Rough figures, taken from calculations and perturbed at random

bixbyite Sc2O3, vacancy–N defect pair (v_O–N_O) by approximate HSE -> binding energy of the complex for (N_O–v_O)^{••} formed from N_O^{×} + v_O^{••} (positive means attraction) 0.73 eV
Si, Mn–B defect pair (Mn_i–B_Si) by approximate HSE -> binding energy of the complex for p-type limit, EF = Ev (positive means attraction) 1.15 eV
GaAs, Zn–S defect pair (Zn_Ga–S_As) by approximate HSE -> binding energy of the complex for p-type limit, EF = Ev (positive means attraction) 0.18 eV
monoclinic HfO2 (space group P21/c, #14), O–Si defect pair (O_i–Si_Hf) by approximate HSE -> binding energy of the complex for (Si_Hf–O_i)^{••} formed from Si_Hf^{×} + O_i^{••} (positive means attraction) 1.02 eV
hexagonal BN, Mg–Al defect pair (Mg_B–Al_B) by approximate HSE (remark: Al_B–Mg_B(0) has rearranged away from the named sites) -> binding energy of the complex for (Al_B–Mg_B)^{×} formed from Al_B^{×} + Mg_B^{×} (positive means attraction) 0.51 eV
MgO, N–Al defect pair (N_O–Al_Mg) by approximate HSE (remark: Al_Mg–N_O(+4) may not be converged) -> binding energy of the complex for (Al_Mg–N_O)^{••••} formed from Al_Mg^{•} + N_O^{•••} (positive means attraction) -0.89 eV
wurtzite ZnO (space group P63mc), Li on Zn's site next to a vacancy of Zn by approximate HSE (remark: Li_Zn probably holds its hole too weakly here) -> binding energy of the complex for (Li_Zn–v_Zn)′′ formed from Li_Zn′ + v_Zn′ (positive means attraction) -0.4 eV
rutile (TiO2), Mg–Al defect pair (Mg_Ti–Al_Ti) by approximate HSE (remark: sensitive to the host's soft mode; the host may rearrange around Al_Ti–Mg_Ti(+1)) -> binding energy of the complex for (Al_Ti–Mg_Ti)^{•} formed from Al_Ti^{•} + Mg_Ti^{×} (positive means attraction) 0.94 eV
GaN, Ge–Al defect pair (Ge_Ga–Al_Ga) by approximate HSE -> binding energy of the complex for neutral defects (positive means attraction) -0.13 eV
beta-Si3N4 (space group P63/m), Al on Si's site next to C on N's site by approximate HSE -> binding energy of the complex for (Al_Si–C_N)′ formed from Al_Si′ + C_N^{×} (positive means attraction) -0.46 eV
c-In2O3, H–Ti defect pair (H_i–Ti_In) by approximate HSE -> binding energy of the complex for neutral defects (positive means attraction) -0.21 eV
sinoite (Si2N2O), vacancy–F defect pair (v_N–F_O) by approximate HSE (remark: F_O–v_N can rearrange into a lower defect; v_N can rearrange into a lower defect) -> binding energy of the complex for (F_O–v_N)^{••} formed from F_O^{•} + v_N^{•} (positive means attraction) -0.19 eV
rutile SnO2 (space group P42/mnm, #136), Nb–Ga defect pair (Nb_Sn–Ga_Sn) by approximate HSE -> binding energy of the complex for (Ga_Sn–Nb_Sn)^{•} formed from Ga_Sn^{×} + Nb_Sn^{•} (positive means attraction) -0.01 eV
A-La2O3, Zr–Hf defect pair (Zr_La–Hf_La) by approximate HSE -> binding energy of the complex for (Hf_La–Zr_La)^{×} formed from Hf_La^{•} + Zr_La′ (positive means attraction) 0.38 eV
AlN, N–B defect pair (N_i–B_Al) by approximate HSE (remark: the host may rearrange around B_Al–N_i(-3); B_Al–N_i(-3) may not be converged) -> binding energy of the complex for n-type limit, EF = Ec (positive means attraction) 1.2 eV
zinc-blende SiGe (space group F-43m), interstitial H next to interstitial O, an ordered alloy by approximate HSE -> binding energy of the complex for (H_i–O_i)^{•} formed from H_i^{•} + O_i^{×} (positive means attraction) 0.45 eV
tetragonal ZrSiO4 (space group I41/amd, #141), P–Al defect pair (P_Si–Al_Si) by approximate HSE -> binding energy of the complex for (Al_Si–P_Si)′′ formed from Al_Si′ + P_Si′ (positive means attraction) -0.48 eV
monoclinic HfZrO4 (space group Pc, #7), N–Ga defect pair (N_O–Ga_Hf), ordered alloy by approximate HSE (remark: Ga_Hf–N_O(-4) can rearrange into a lower defect; some electrons of Ga_Hf–N_O(-4) may be the host's own; the host may rearrange around Ga_Hf–N_O(-4); some electrons of Ga_Hf(-3) may be the host's own; the host may rearrange around Ga_Hf(-3)) -> binding energy of the complex for n-type limit, EF = Ec (positive means attraction) -0.44 eV
4H-SiC, Sc–Al defect pair (Sc_Si–Al_Si) by approximate HSE -> binding energy of the complex for (Al_Si–Sc_Si)^{×} formed from Al_Si^{×} + Sc_Si^{×} (positive means attraction) 0.07 eV
m-ZrO2, vacancy–La defect pair (v_O–La_Zr) by approximate HSE -> binding energy of the complex for (La_Zr–v_O)^{•} formed from La_Zr′ + v_O^{••} (positive means attraction) 1.35 eV
cubic diamond (C), S–Be defect pair (S_C–Be_C) by approximate HSE -> binding energy of the complex for (Be_C–S_C)′ formed from Be_C′′ + S_C^{•} (positive means attraction) 3.45 eV
2H-WSe2, P–Cl defect pair (P_Se–Cl_Se) by approximate HSE -> binding energy of the complex for neutral defects (positive means attraction) 1.57 eV
CdTe, vacancy–In defect pair (v_Cd–In_Cd) by approximate HSE -> binding energy of the complex for (In_Cd–v_Cd)^{•} formed from In_Cd^{•} + v_Cd^{×} (positive means attraction) 0.39 eV
cubic Cu2O (space group Pn-3m, #224), vacancy–Cl defect pair (v_O–Cl_O) by approximate HSE (remark: the host may rearrange around Cl_O(-1)) -> binding energy of the complex for (Cl_O–v_O)′ formed from Cl_O′ + v_O^{×} (positive means attraction) 0.32 eV